Estimated by a model fitted to DFT

Calculations on substitutional Sn on the C sublattice paired with Sn on the C site in 4H-SiC with ML-estimated HSE06 yield a complex binding energy, Sn_C(0) + Sn_C(+1) → Sn_C–Sn_C(+1) of 0.09 eV.
Calculations on a complex of Cd replacing an In atom and K substituting for In in bixbyite In2O3 with estimated HSE06 yield an energy lowering upon pairing, Cd_In(0) + K_In(0) → Cd_In–K_In(0) of 0.95 eV.
With ML-HSE06, we obtain for the nearest-neighbour configuration of the Mn_Zr substitutional defect and a single Zn atom replacing Zr in monoclinic ZrO2 (P21/c) an energy released by the reaction Mn_Zr(+1) + Zn_Zr(+1) → Mn_Zr–Zn_Zr(+2) of 0.46 eV.
Calculations on Si atom at an interstitial site with charge 0 in YOF (R-3m) (rhombohedral) with ML-predicted r2SCAN yield a migration barrier of 1.27 eV.
Calculations on a H interstitial paired with interstitial K in CuAu-type InGaAs2 (an ordered alloy) with ML-estimated HSE06 yield an energy lowering upon pairing, H_i(+1) + K_i(+1) → H_i–K_i(+2) of -0.2 eV.
Calculations on the Be_Si substitutional defect immediately neighbouring the Sn-on-Si substitution in silicon with ML-HSE06 yield an association energy for Be_Si(-2) + Sn_Si(0) + 2 h⁺ → Be_Si–Sn_Si(0) of 0.57 eV.
With estimated HSE06, we obtain for N substituting for O paired with the N_i defect at nearest-neighbour distance in polar orthorhombic HfO2 (Pca21) a fixed-charge binding energy (q = +1) of 1.75 eV.
Calculations on Te substituting O and migrating via a O vacancy in the 0 charge state in Y2O3 (bixbyite) with ML-predicted r2SCAN yield a hopping barrier for long-range diffusion of 3.13 eV.
Calculations on interstitial F next to interstitial Li in h-BN (P63/mmc) with estimated HSE06 (remark: shallow levels aren't counted) yield a ε(+2/0) − E_V of 0.05 eV.
With ML-HSE06, we obtain for the nearest-neighbour configuration of the Be_Ga substitutional defect and the Sr-on-Ga substitution in zinc-blende GaAs a binding energy (positive if they attract) (Be_Ga(-1) + Sr_Ga(+1) → Be_Ga–Sr_Ga(0)) of 0.6 eV.
Calculations on the complex formed by a Hf dopant on a Ga site and vanadium in an interstitial position in monoclinic Ga2O3 with ML-estimated HSE06 yield a pair binding energy (Hf_Ga^+ + vanadium_i^3+ ⇌ (Hf_Ga–vanadium_i)^4+, energy cost of separating the pair) of -1.17 eV.
Calculations on the -3 state of In_Be with a neighbouring V_Be in BeO (wurtzite) with estimated r2SCAN yield a migration barrier of 2.25 eV.
Calculations on the nearest-neighbour pair of the Y_Ga substitutional defect and Mg on the Ga sublattice in crystalline InGaZnO4, with Ga and Zn ordered in rows with estimated HSE06 yield a binding energy for E_F pinned at mid-gap of 0.05 eV.
With ML-estimated HSE06, we obtain for a complex of F on the S site and In in place of one Zn atom in zinc-blende ZnS (remark: shallow levels aren't counted) a +2/0 level relative to the VBM of 1.86 eV.
Calculations on the Te-on-O substitution directly beside one Fe atom in an interstitial position in α-quartz GeO2 with ML-estimated HSE06 (remark: shallow levels aren't counted) yield a +3/+2 transition level relative to the CBM (downward) of 4.87 eV.
Calculations on a F interstitial beside a Cl_S substitution in bulk 2H-WS2 with ML-predicted HSE06 yield a charge-conserving binding energy for Cl_S(+1) + F_i(-1) → Cl_S–F_i(0) of 0.76 eV.
With ML-estimated HSE06, we obtain for Pd in interstitial configuration carrying total charge +1 in zircon, ZrSiO4 a diffusion barrier of 0.41 eV.
Calculations on a pair made of a lithium interstitial and a vanadium interstitial in zinc-blende SiGe (an ordered alloy) with estimated HSE (remark: shallow levels aren't counted) yield a transition level above valence band (+2/+1) of 0.54 eV.
Calculations on a nearest-neighbor pair of an oxygen interstitial and an extra, interstitial chromium atom in diamond with ML-HSE06 yield a binding energy, neutral complex from neutral partners of 3.5 eV.
With estimated HSE06, we obtain for a vacancy on the Zr sublattice paired with a single Zr vacancy at nearest-neighbour distance in Hf0.5Zr0.5O2 in hafnia's polar orthorhombic form, with Hf and Zr in alternate (001) planes (remark: shallow levels aren't counted) a transition level above valence band (0/-1) of 1.54 eV.
With ML-estimated HSE06, we obtain for Lu on the B sublattice with substitutional Hf on the B site as its nearest neighbour in cubic BAs (F-43m) a neutral binding energy of 0.08 eV.
Calculations on C_i^0 in Si2N2O (Cmc21) (orthorhombic) with ML-r2SCAN yield a migration barrier of 1.23 eV.
With surrogate HSE06, we obtain for the Ge_Si-Lu_Si complex in α-quartz SiO2 a binding energy (positive if they attract) (Ge_Si(0) + Lu_Si(+1) → Ge_Si–Lu_Si(+1)) of 0.23 eV.
Calculations on F on O's site next to interstitial Cu in rock-salt MgO with estimated HSE06 (remark: shallow levels aren't counted) yield a +2/0 level, VBM-referenced of 5.06 eV.
Calculations on the Ag_Al-Zr_Al pair in wurtzite AlN with estimated HSE06 (remark: shallow levels aren't counted) yield an energy of the +1/0 transition above the valence band top of 0.73 eV.
Calculations on mobile interstitial Ru in charge state +4 in θ-Al2O3 with surrogate HSE06 yield a diffusion barrier of 1.67 eV.
With ML-r2SCAN, we obtain for Ca_Si–V_Si pair in TiSi2 (Fddd) (C54) a rate-limiting migration barrier of 1.68 eV.
Calculations on N at a site normally held by F and a single Mn interstitial side by side in fluorite CaF2 with ML-predicted HSE06 yield a binding energy (positive if they attract) (N_F(-1) + Mn_i(+2) → N_F–Mn_i(+1)) of 2.77 eV.
Calculations on substitutional Nb on the W sublattice paired with Ta in place of one W atom in 2H-WSe2 (P63/mmc) with ML-HSE06 yield a binding energy (positive if they attract) (between neutral defects) of -0.2 eV.
With ML-HSE06, we obtain for a defect pair of iron in an interstitial position and vanadium in an interstitial position in wurtzite GaN (No. 186) a binding energy (positive if they attract) (Fe_i(+2) + vanadium_i(+3) → Fe_i–vanadium_i(+5)) of -1.86 eV.
With ML-HSE06, we obtain for Sn on Ge's site next to interstitial Mn in germanium a binding energy with the Fermi level at mid-gap of 0.11 eV.
With estimated HSE06, we obtain for Ta substituting for Ce beside substitutional In on the Ce sublattice in ceria (CeO2) a binding energy (Fermi level at mid-gap) of 0.46 eV.